Estimated by a model fitted to DFT

rhombohedral perovskite lanthanum aluminum oxide, gallium substitutional on lanthanum complexed with an yttrium substitutional on aluminum (Ga$_{La}$–Y$_{Al}$) by ML-predicted hybrid DFT (HSE06) (remark: shallow levels aren't counted) → (+/2+) double donor level above the valence band 0.24 eV
orthorhombic disilicon dinitride oxide (space group Cmc2$_1$), interstitial fluorine diffusion, orthorhombic, singly positive by ML-estimated DFT (r2SCAN) → migration barrier 1.38 eV
cubic yttrium(III) oxide, aluminum substitutional on yttrium complexed with a lithium substitutional on yttrium (Al$_{Y}$–Li$_{Y}$) by estimated hybrid DFT (HSE06) (remark: shallow levels aren't counted) → (0/+) donor level below the conduction band 4.67 eV
wurtzite zinc(II) oxide, aluminum substitutional on zinc complexed with a phosphorus substitutional on oxygen (Al$_{Zn}$–P$_{O}$) by surrogate hybrid DFT (HSE06) → binding energy E$_b$ ((Al$_{Zn}$-P$_{O}$)[0] formed from Al$_{Zn}$[+] + P$_{O}$[-], positive means attraction) 0.59 eV